formula & symmetry & method & maximum thickness-shear-mode (TSM) coupling coefficient k² [%] \\
\hline
AgZn2YO4 & I-42m & ML-r²SCAN & 9.0 \\
ordered ZnGe$_{0.5}$Si$_{0.5}$As$_2$ & I$\bar{4}$, #82 & ML-r²SCAN & 0.2 \\
Zn$_3$TeO$_2$ & Cc, #9 & ML-r²SCAN & 2.2 \\
Cu$_2$MgGeTe$_4$ & I$\bar{4}$2m, #121 & ML-r2SCAN+rVV10 and r2SCAN & 0.0 \\
YInWO$_6$ & P4$_2$nm, #102 & ML-r²SCAN & 0.9 \\
YBiV$_2$O$_8$ & I$\bar{4}$m2, #119 & ML-r²SCAN & 0.9 \\
RaGe4O9 & C2 & ML-r²SCAN & 3.2 \\
Cu2Sc2O5 & Pna21 & ML-r2SCAN and HSE06 & 0.1 \\
Ba3TiMoO8 & F-43m & ML-r²SCAN & 1.6 \\
MgBe$_2$O$_3$ & Cc, #9 & ML-r²SCAN & 2.5 \\
Ti$_2$Ga$_2$Po$_2$O$_{11}$ & P6$_3$cm, #185 & ML-r²SCAN & 3.6 \\
Sr$_6$Hg$_3$Te$_3$Se$_2$S$_{20}$ & P1, #1 & ML-r2SCAN+rVV10 and r2SCAN & 4.6 \\
FeO$_3$Br & P2$_1$2$_1$2$_1$, #19 & ML-r2SCAN+rVV10 and r2SCAN & 0.6 \\
GeNiF$_5$ & P2$_1$2$_1$2$_1$, #19 & ML-r2SCAN+U and HSE06 & 0.6 \\
Ho3CuSiSe7 & P63 & ML-r2SCAN+rVV10 and r2SCAN & 22.4 \\
Cu$_2$HgGeTeS$_3$ & Cm, #8 & ML-r2SCAN+rVV10 and r2SCAN & 3.8 \\
PrFe(PO$_4$)$_2$ & Pmn2$_1$, #31 & ML-r2SCAN+U and HSE06 & 2.2 \\
Ra$_6$Nb$_2$O$_{11}$ & P1, #1 & ML-r²SCAN & 0.5 \\
Ca2CoSi2O7 & P-421m & ML-r2SCAN+U and HSE06 & 0.7 \\
NaH2AsO4 & Pna21 & ML-r²SCAN & 4.3 \\
Lu$_2$Zn$_2$O$_5$ & Pna2$_1$, #33 & ML-r2SCAN and HSE06 & 0.7 \\
Li$_3$SF & R3, #146 & ML-r²SCAN & 7.0 \\
BaCaZnAsP & Cmc2$_1$, #36 & ML-r²SCAN & 14.6 \\
Ba$_3$Gd$_4$O$_9$ & R3, #146 & ML-r²SCAN & 0.7 \\
Sr2RuO5 & I4mm & ML-r²SCAN & 5.2 \\
InIrAl$_2$Te$_4$ & I$\bar{4}$, #82 & ML-r2SCAN+rVV10 and r2SCAN & 0.5 \\
P$_2$Hf$_2$O$_9$ & Cc, #9 & ML-r²SCAN & 1.0 \\
Cu$_2$CdSnTe$_2$S$_2$ & C2, #5 & ML-r²SCAN & 0.4 \\
TiAl$_2$O$_6$ & P1, #1 & ML-r2SCAN+U and HSE06 & 9.3 \\
PCr$_2$O$_6$ & P1, #1 & ML-r2SCAN+U and HSE06 & 6.5 \\
AgH$_2$PO$_4$ & Pna2$_1$, #33 & ML-r²SCAN & 1.8 \\
Ba3Sm4O9 & R3 & ML-r²SCAN & 0.9 \\